Surrogate-model predictions

formula & system & theory & pair binding energy (Fermi energy at mid-gap, positive means attraction) [eV] \\
\hline
m-HfO₂ & F_O–Feᵢ center & surrogate HSE06 hybrid DFT & -0.17 \\